Estimated by a model fitted to DFT

surrogate DFT (r2SCAN) gives diffusion of the Ca(Zr)-Vac(Zr) complex in monoclinic zirconia [P21/c] (net charge -6) a migration barrier of 2.45 eV.